Within ML-r2SCAN and r2SCAN+rVV10, K₂P₃ [Fmmm, #69] is found to have a birefringence of 0.45.
Within ML-r²SCAN, CuOs₂Si₆Sr₂Ti₃ [Cmmm, #65] is found to have a Q_LSP (−ε′/ε″) at 633 nm of 0.0.
Ba₃Tl₅ [Cmcm, #63] was studied in ML-r²SCAN, where its universal anisotropy index A^U equals 0.26.
PuMn2 [Fd-3m] was studied in ML-r²SCAN, where its ρλ equals 23 ×10⁻¹⁶ Ω m².